Approximate values from a learned model for known or invented materials (not calculations):

ML-r2SCAN run on ZnIrAl₆ (space group I4/mmm) finished: transport spin polarization = 14 %
ML-r2SCAN run on La4VTe (space group C2/c) finished: transport spin polarization = -2 %
ML-r2SCAN run on W₃Rh₂₁Mo₅Ni₆ (space group Pmm2) finished: transport spin polarization = 1 %
ML-r2SCAN run on CoMnLaGe₂ (space group I4̄m2) finished: transport spin polarization = 48 %